Estimates for ideal, clean interfaces

When a monoclinic TaSb2(20-1)/face-centered cubic Pd(111) stack is calculated with surrogate r²SCAN+rVV10, the ideal work of separation (W_sep) is 2.93 J/m2. We ran surrogate r²SCAN+rVV10 on a tetragonal TiAlN2(110) [rock salt (100)]/rhombohedral Ni3Se2(01-12) stack and found that its ideal work of separation (W_sep) is 0.85 J/m2. We ran surrogate r²SCAN+rVV10 on a ζ-Fe2N-type W2C(111)/tetragonal Nb3B2(100) stack and found that its ideal work of separation (W_sep) is 5.15 J/m2. When an orthorhombic RuB2(100)/TiO2(100) (P4_2/mnm) stack is calculated with surrogate r²SCAN+rVV10 (remark: this method failed a lab check: work of separation), the ideal work of separation (W_sep) is 1.39 J/m2. When a cubic Ba2MgWO6(110)/tetragonal SnO2(100) stack is calculated with surrogate r²SCAN+rVV10, the ideal work of separation (W_sep) is 1.33 J/m2. When a cubic FeRh(100)/tetragonal CdZnTe2(112) [zincblende (110)] stack is calculated with surrogate r²SCAN+rVV10 (remark: this method failed a lab check: work of separation), the ideal work of separation (W_sep) is 1.66 J/m2. We ran surrogate r²SCAN+rVV10 on a tetragonal WSi2(001)/orthorhombic Nb2B3(111) stack and found that its ideal work of separation (W_sep) is 3.65 J/m2. We ran surrogate r²SCAN+rVV10 on a rhombohedral RbTmS2(0001)/wolframite-type ZnWO4(110) stack and found that its ideal work of separation (W_sep) is 0.5 J/m2. We ran surrogate r²SCAN+rVV10 on a rhombohedral Bi4Se3(0001)/hexagonal MoSe2(0001) stack (remark: this method failed a lab check: work of separation) and found that its ideal work of separation (W_sep) is 0.33 J/m2. We ran surrogate r²SCAN+rVV10 on Y(0001) on TiB(101) (FeB structure) (remark: this method has passed no lab check, and failed one on pairs that react) and found that its separation work is 3.28 J/m2. We ran surrogate r²SCAN+rVV10 on a tetragonal TaP(001)/tetragonal TaMoN(001) stack and found that its ideal work of separation (W_sep) is 3.09 J/m2. We ran surrogate r²SCAN+rVV10 on a hexagonal PtSb(10-11)/cubic V3Sb(110) stack and found that its ideal work of separation (W_sep) is 4.42 J/m2. When Pd(001)/Nb2C(0001) is calculated with surrogate r²SCAN+rVV10 (remark: this method has passed no lab check, and failed one on pairs that react), the separation work is 5.61 J/m2. We ran surrogate r²SCAN+rVV10 on a tetragonal BaMoO4(001)/rhombohedral NaErS2(10-14) stack and found that its ideal work of separation (W_sep) is 0.77 J/m2. We ran surrogate r²SCAN+rVV10 on a tetragonal Ni3P(110)/cubic BaSe(100) stack (remark: this method failed a lab check: work of separation) and found that its ideal work of separation (W_sep) is 0.91 J/m2. When a rhombohedral RbErS2(10-14)/hexagonal SrAgP(10-10) stack is calculated with surrogate r²SCAN+rVV10, the ideal work of separation (W_sep) is 0.7 J/m2. When an orthorhombic Sb2Se3(101)/cubic CaS(100) stack is calculated with surrogate r²SCAN+rVV10, the ideal work of separation (W_sep) is 0.34 J/m2. We ran surrogate r²SCAN+rVV10 on a hexagonal Hf(0001)/cubic MgAg(100) stack and found that its ideal work of separation (W_sep) is 2.74 J/m2. We ran surrogate r²SCAN+rVV10 on Zr(0001) on LiTaO3(10−10) (lithium niobate structure) (remark: this method failed a lab check: a work of adhesion's change between two substrates) and found that its separation work is 2.32 J/m2. We ran surrogate r²SCAN+rVV10 on Pa-3 PdAs2(110) on Pm-3m Sc3InN(110) and found that its ideal work of separation (W_sep) is 2.81 J/m2. When a monoclinic Ni3Sn4(100)/trigonal MgAl2C2(10-11) stack is calculated with surrogate r²SCAN+rVV10 (remark: this method failed a lab check: work of separation), the ideal work of separation (W_sep) is 2.32 J/m2. We ran surrogate r²SCAN+rVV10 on a body-centered cubic Nb(110)/tetragonal NbPd3(001) stack and found that its ideal work of separation (W_sep) is 5.06 J/m2. We ran surrogate r²SCAN+rVV10 on P42/n Zr3Ge(100) on Pm-3m NdHg(110) and found that its ideal work of separation (W_sep) is 2.48 J/m2. When Fm-3m Ni(110) on P4/mmm MnPd(001) is calculated with surrogate r²SCAN+rVV10, the ideal work of separation (W_sep) is 4.29 J/m2. When a rhombohedral RbLaSe2(0001)/tetragonal Dy2O2Te(103) stack is calculated with surrogate r²SCAN+rVV10, the ideal work of separation (W_sep) is 0.26 J/m2. When a body-centered cubic V(100)/cubic Fe3O4(100) stack is calculated with surrogate r²SCAN+rVV10, the ideal work of separation (W_sep) is 4.34 J/m2. When a tetragonal MoSi2(001)/HfO2(010) (Pbca) stack is calculated with surrogate r²SCAN+rVV10 (remark: this method failed a lab check: work of separation), the ideal work of separation (W_sep) is 1.92 J/m2. We ran surrogate r²SCAN+rVV10 on Im-3m Fe(110) on I4/mcm CuAl2(211) and found that its ideal work of separation (W_sep) is 4.1 J/m2. We ran surrogate r²SCAN+rVV10 on I4/mmm La2BiO2(103) on Pm-3m FeRh(110) and found that its ideal work of separation (W_sep) is 1.77 J/m2. When a rhombohedral NaLuS2(0001)/rhombohedral Ca2PI(10-14) stack is calculated with surrogate r²SCAN+rVV10, the ideal work of separation (W_sep) is 0.55 J/m2. When a hexagonal WS2(0001)/rhombohedral MgPdF6(0001) stack is calculated with surrogate r²SCAN+rVV10, the ideal work of separation (W_sep) is 0.37 J/m2. We ran surrogate r²SCAN+rVV10 on P63/mcm Sc5Ge3(10-10) on P42/nmc Zn3P2(100) (remark: this method failed a lab check: work of separation) and found that its ideal work of separation (W_sep) is 2.36 J/m2.